Estimates for ideal, clean interfaces

Calculations on bcc W(110) grown on V2C(111) with ML-predicted r²SCAN+rVV10 yield a work of separation of 4.91 J/m^2.
Calculations on RuO2(110) grown on CdTe(110) with ML-predicted r²SCAN+rVV10 (remark: this method failed a lab check: work of separation) yield a work of separation of 0.97 J/m^2.
With ML-predicted r²SCAN+rVV10, we obtain for the Sc-terminated ScB2(0001) (aluminium diboride type)/RuAl(110) interface (remark: this method has passed no lab check, and failed one on pairs that react) a work of separation of 3.94 J/m^2.
With ML-predicted r²SCAN+rVV10, we obtain for RuB2(001) grown on Ni(111) a work of separation of 3.38 J/m^2.